Neural-network predictions (not first-principles results).

1. Y3Ge5 on In2AsP(001): ML-r²SCAN interfacial energy γ -0.2 J/m²